Approximate values from a learned model for real and hypothetical materials (not calculations).

LuMg(110) deposited on NaNO3(0001) by ML-r2SCAN+rVV10 (remark: this method failed a lab check) -> work of separation 6.0 J/m²
P3121 AlAsO4(0001) on Fm-3m CaF2(111) by ML-r2SCAN+rVV10 (remark: this method failed a lab check) -> work of separation 1.0 J/m²